Learned estimates of DFT results for materials that may not exist.

| crystal | theory | remark | mass density [g/cm^3] |
|---|---|---|---|
| amorphous Co47Zr22Ta14Mo17 | ML-r²SCAN | a learned potential made the glass | 9.85 |
| amorphous Sb0.34Se0.54S0.12 | ML-r2SCAN+rVV10 | a learned potential made the glass | 4.95 |